Estimates, from a fitted model

For each compound: ML-estimated electrical resistivity [μΩ cm]; ML-estimated Debye temperature Θ_D [K]; ML-estimated thermal conductivity [W m⁻¹ K⁻¹]
V2PtC, 50, 447, 23.9
Ir0.98Rh0.02, 5.5, 413, 142
Bi3SeO2, 160, 188, 0.78
SrCo1.84P1.97As0.03, 47, 350, 18.9
CdGe, 35, 204, 20.8
Zr0.97Ta0.03, 54, 268, 17.7
Dy2Pd12P7, 100, 255, 8.5
Sm3Ge2S2, 110, 303, 6.7
cubic YSiOs3 (Pm-3m), 120, 309, 11.7
BaCo2Sn9, 71, 220, 10.4
CeCu2Si0.22Ge1.78, 51, 319, 16.6
Au2Pb0.8559Tl0.0951, 44, 134, 16.7
YH1.67F0.25, 39, 476, 22.4
Co0.6Ni2.4Sn2S2, 55, 304, 10.9
Dy6Se2O, 150, 236, 4.48
HfNiSi, 200, 437, 7.5
Pd0.2Pt0.8, 13, 245, 59
CoP0.4028N0.6042, 80, 550, 14.6
BaVTe3, 460, 157, 0.50
TiNi3B2, 43, 600, 23.6
Ce2.96La0.04InC0.934N0.025, 170, 213, 1.49
cubic Sr3Ag4Sn13 (Pm-3n), 62, 181, 12.8
CuSi, 15, 431, 46.2
SrNi2Sn2, 41, 229, 20.4